Machine-learning estimates, not calculations

diamond cubic Si (Fd-3m), interstitial Ni next to interstitial vanadium (V, which isn't a vacancy); surrogate HSE06 hybrid DFT; binding energy for Niᵢ⁰ + vanadiumᵢ⁺¹ ⇌ (Niᵢ–vanadiumᵢ)⁺¹ (isolated defects minus complex) 0.33 eV
Hf0.5Zr0.5O2 in hafnia's polar orthorhombic form, with Hf and Zr in alternate (001) planes, complex of a Fe_Zr substitution and Ti replacing a Hf atom; ML-predicted HSE06; fixed-charge binding energy (q = +3) -0.03 eV
α-Al2O3, Ba on Al's site next to Mn on Al's site; ML-estimated HSE06; binding energy (positive if they attract) (Ba_Al(-1) + Mn_Al(-2) → Ba_Al–Mn_Al(-3)) -0.49 eV
monoclinic HfO2, complex of substitutional Mg on the Hf sublattice and a K atom at an interstitial site; ML-predicted HSE06; binding energy (positive if they attract) (Fermi level at the conduction band's bottom) 0.96 eV
C (Fd-3m), nearest-neighbor pair of a Ni atom at an interstitial site and a Si atom occupying a C site; ML-estimated HSE06; binding energy evaluated at mid-gap 0.25 eV
4H-SiC (P63mc), Be occupying one Si site as a nearest neighbour of the O-on-Si substitution; ML-HSE06; binding energy (positive if they attract) (Be_Si(-2) + O_Si(0) → Be_Si–O_Si(-2)) 0.53 eV
wurtzite AlN (P63mc), first-neighbour pair formed by one Ag atom in place of a host Al atom and the La_Al substitutional defect; surrogate HSE06; binding energy for all-neutral constituents 0.49 eV
alpha-quartz SiO2, As on the O site paired with Se substituting for O; ML-predicted HSE06; energy lowering upon pairing, As_O(0) + Se_O(0) → As_O–Se_O(0) 0.69 eV
orthorhombic Si2N2O, mobile interstitial Ru carrying total charge +2; surrogate r2SCAN; diffusion barrier 0.82 eV
hexagonal BN, B on N's site next to Li on B's site; surrogate HSE06; binding energy, neutral complex from neutral partners 3.84 eV
β-Ga2O3, C in place of one O atom paired with a Mn_i interstitial; ML-HSE06; pair binding energy (C_O(+4) + Mn_i(+3) → C_O–Mn_i(+7)) -2.53 eV
wurtzite GaN, Mo on Ga's site next to Sn on Ga's site; ML-HSE06 (remark: shallow levels aren't counted); energy of the +1/0 transition above the valence band top 3.13 eV
argutite (GeO2), F interstitial beside a N_O substitution; ML-HSE06; pair binding energy for a Fermi level at the valence band's top 1.68 eV
monoclinic ZrO2, complex of magnesium on the zirconium site and niobium on the zirconium site; estimated HSE06; reaction energy gain for Mg_Zr(+1) + Nb_Zr(+1) → Mg_Zr–Nb_Zr(+2) 0.03 eV
InGaZnO4 (P2/m), nearest-neighbor pair of substitutional Si on the Ga sublattice and P in place of one In atom, an ordered alloy; ML-HSE06 (remark: shallow levels aren't counted); transition level above valence band (+3/+1) 2.57 eV
zinc-blende GaAs, interstitial Co atom paired with a single As vacancy at nearest-neighbour distance; surrogate HSE06; fixed-charge binding energy (q = -1) 1.29 eV
A-type La2O3, nearest-neighbour configuration of P at a site normally held by O and an empty O lattice site; ML-predicted HSE06; complex binding energy, P_O(+5) + v_O(+2) → P_O–v_O(+7) -0.8 eV
zinc-blende ZnS, Re occupying one Zn site adjacent to one N atom in place of a host S atom; ML-estimated HSE06; fixed-charge binding energy (q = -1) 0.41 eV
litharge-type SnO, substitutional N on the O site next to Ta on the Sn sublattice; surrogate HSE06; binding energy for N_O(-1) + Ta_Sn(+1) → N_O–Ta_Sn(0) 0.43 eV
rhombohedral LaAlO3 (R-3c), F_O-Ga_Al pair; ML-predicted HSE06; binding energy (positive if they attract) (F_O(+1) + Ga_Al(0) → F_O–Ga_Al(+1)) 0.13 eV